Surrogate-model predictions for real and hypothetical materials (not simulated directly).

[ML-DFT (r2SCAN)] CdCoON in P4/nmm: vibrational free energy (50 K) = 56 meV/atom